Surrogate-model predictions

estimated r2SCAN+rVV10 run on α-Ta(110) deposited on orthorhombic Ba2ZnBi2(011) (remark: this method failed a lab check: work of separation) finished: ideal work of separation (W_sep) = 2.03 J m-2
estimated r2SCAN+rVV10 run on pyrite-type PdAs2(110) deposited on cation-ordered rock-salt Li3NbO4(110) (remark: this method failed a lab check: work of separation) finished: ideal work of separation (W_sep) = 0.61 J m-2
estimated r2SCAN+rVV10 run on tetragonal HfSiS(001) deposited on orthorhombic NiGe(001) finished: ideal work of separation (W_sep) = 0.92 J m-2
estimated r2SCAN+rVV10 run on body-centered cubic Nb(110) deposited on orthorhombic perovskite SrRuO3(100) finished: ideal work of separation (W_sep) = 3.5 J m-2
estimated r2SCAN+rVV10 run on orthorhombic Ir2Si(001) deposited on orthorhombic antiperovskite Ca3AsN(100) (remark: this method failed a lab check: work of separation) finished: ideal work of separation (W_sep) = 2.02 J m-2
estimated r2SCAN+rVV10 run on Cmcm HfSi2(001) on Aem2 Ta3S2(010) finished: ideal work of separation (W_sep) = 0.79 J m-2
estimated r2SCAN+rVV10 run on hexagonal PtSn(10-10) deposited on tetragonal Mn3Ga(001) finished: ideal work of separation (W_sep) = 2.43 J m-2
estimated r2SCAN+rVV10 run on cubic Ir(111) deposited on FeB-type ZrGe(001) finished: ideal work of separation (W_sep) = 3.83 J m-2
estimated r2SCAN+rVV10 run on Pnnm Zr2Se(100) on Pnma YAlO3(001) (remark: this method failed a lab check: work of separation) finished: ideal work of separation (W_sep) = 1 J m-2
estimated r2SCAN+rVV10 run on rhombohedral CaPdF6(01-12) deposited on hexagonal InGaO3(0001) finished: ideal work of separation (W_sep) = 0.92 J m-2
estimated r2SCAN+rVV10 run on cubic BaO(100) deposited on monoclinic ZnAs2(100) finished: ideal work of separation (W_sep) = 0.76 J m-2
estimated r2SCAN+rVV10 run on Fm-3m Pt(100) on Fm-3m LaTe(100) finished: ideal work of separation (W_sep) = 3.18 J m-2